{"compound": "Hf3O8Sr2(0 0 1) surface", "space_group": "Pmmn", "method": "ML-r2SCAN meta-GGA", "VBM depth below vacuum [eV]": 5.7}
{"compound": "BaMnO3", "space_group": "R3m", "system": "(11-20) surface", "method": "ML-r2SCAN meta-GGA", "VBM depth below vacuum [eV]": 5.6}
{"compound": "FeInNiO4(1 0 -1) surface", "space_group": "Pc", "method": "ML-r2SCAN+U", "VBM depth below vacuum [eV]": 5.5}
{"compound": "Sn3Sb12Se25", "space_group": "P1", "system": "(101) surface", "method": "ML-r2SCAN+rVV10", "VBM depth below vacuum [eV]": 5.4}